(210)-oriented Ba2CrGe2O9 surface (P4/m), from the bulk band edges; ML-DFT (r2SCAN); EA 4.60 eV
N2O5 (dinitrogen pentoxide) (Pmma), (001) surface, from the bulk band edges; ML-DFT (r2SCAN); EA 5.83 eV
(331)-oriented Ag2HfBr6 surface (Fm-3m), from the bulk band edges; ML-r2SCAN+rVV10; EA 4.06 eV
InGa7N8 (Cm), (021) surface, from the bulk band edges; ML-hybrid DFT (HSE06); EA 3.58 eV
HfTiO4 (hafnium titanate) (P-1), (011) surface, from the bulk band edges; ML-DFT (r2SCAN); EA 3.77 eV
(0001)-oriented BeAuF7 surface (P3), from the bulk band edges; ML-r2SCAN+rVV10; EA 8.00 eV
(101)-oriented CdZnZrO4 surface (Imma), from the bulk band edges; ML-hybrid DFT (HSE06); EA 1.98 eV
(131)-oriented Hg5CaO6 surface (C2/m), from the bulk band edges; ML-DFT (r2SCAN); EA 4.54 eV
(100)-oriented zircon-type praseodymium orthovanadate surface, from the bulk band edges; ML-DFT (r2SCAN) (remark: 4f levels left out); EA 4.28 eV
PbS (Cmcm), (100) surface, from the bulk band edges; ML-r2SCAN+rVV10; EA 3.60 eV
(101)-oriented GaInO3 surface (Pnma), from the bulk band edges; ML-hybrid DFT (HSE06); EA 4.56 eV
Al12O17 (Cmcm), (131) surface, from the bulk band edges; ML-hybrid DFT (HSE06); EA 1.89 eV